Surrogate-model predictions

At the ML-predicted r²SCAN+rVV10 level, trigonal Te (10-10) grown on trigonal MgI2 (0001) shows a work of separation W_sep of 0.2 J/m^2.

At the ML-predicted r²SCAN+rVV10 level, Pm-3m TiRe(100) on Pm-3m SrMg(100) shows a work of separation W_sep of 3.2 J/m^2.

At the ML-predicted r²SCAN+rVV10 level, a film of Ca (001) on anti-CdI2-type Nb2C (0001) (remark: this method has passed no lab check, and failed one on pairs that react) shows a work of separation W_sep of 2.2 J/m^2.

At the ML-predicted r²SCAN+rVV10 level, a film of Be (0001) on calcite-type CaCO3 (10−14) (remark: this method failed a lab check: a work of adhesion's change between two substrates) shows a work of separation W_sep of 0.7 J/m^2.

At the ML-predicted r²SCAN+rVV10 level, R-3 Mo3Te4(01-12) on Fm-3m Pd(111) shows a work of separation W_sep of 1.6 J/m^2.

At the ML-predicted r²SCAN+rVV10 level, cubic CoSi (110) grown on cubic LiZn (100) shows a work of separation W_sep of 2.3 J/m^2.

According to ML-predicted r²SCAN+rVV10, cubic HfN (100) grown on orthorhombic SrSn (001) has a work of separation W_sep of 1.1 J/m^2.

According to ML-predicted r²SCAN+rVV10, F-43m AlP(100) on Fm-3m YN(100) has a work of separation W_sep of 1.5 J/m^2.